# Neural-network predictions for known or invented materials (not first-principles results)

[ML-r2SCAN] tetragonal LaScC2 [No. 131]: room-temperature resistivity = 77 μΩ cm
[ML-r2SCAN] hexagonal CaLaCu4Si2 [No. 187]: ħω_p = 4.52 eV
[ML-r2SCAN+rVV10 with HSE06 band edges] Fm-3m Tl2PtCl6(111) on R-3m Bi2GeTe4(0001): band offset VBM(Tl2PtCl6) − VBM(Bi2GeTe4) = -2.08 eV
[ML-r2SCAN+rVV10] tetragonal SnIn4Sb4Se [No. 79]: modulus of elasticity in shear = 19.9 GPa
[ML-r2SCAN+rVV10 with HSE06 band edges] tetragonal WO3(001) with a cubic Ti3AlN(100) overlayer (remark: this method failed a lab check): electron injection barrier = -0.93 eV
[ML-r2SCAN+rVV10] rhombohedral Mg2TeSe [No. 160]: heat of formation = -1.22 eV/atom
[ML-r2SCAN] monoclinic CaPbAu2Se4O12 [No. 15]: heat of formation = -1.03 eV/atom
[ML-HSE06] orthorhombic Sr3Bi2Se6 [No. 71], (100) surface, from the bulk band edges: ionisation energy = 4.97 eV
[ML-r2SCAN] rhombohedral Pd4In [No. 166]: heat of formation = -0.33 eV/atom
[ML-r2SCAN] SrCa4Al4V6O20 [P-1]: m_h = 9.9 m_e
[ML-r2SCAN] monoclinic RbCuSiS3 [No. 12], (11-2) surface: γ_surf = 0.16 J m-2
[ML-r2SCAN+U] triclinic Mn3(SeO3)4 [No. 2], neutral O monovacancy (VO), O-rich: formation energy = 1.44 eV
[ML-r2SCAN] monoclinic FeAl2Ge [No. 10]: compression modulus = 103 GPa
[ML-r2SCAN] orthorhombic Bi2W3O12 [No. 60]: m_h = 2.30 m_e
[ML-r2SCAN+rVV10 with HSE06 band edges] AuIn2(111)/ML WSi2N4 contact (remark: this method failed a lab check): electron injection barrier = 0.87 eV
[ML-r2SCAN] tetragonal AlNb13N [No. 123]: estimated energy gap = 0.00 eV